Learned estimates of DFT results for materials that may not exist

monolayer WSi2N4 on TaN(100); ML-r2SCAN+rVV10; unrelaxed work of separation W_sep: 0.76 J/m2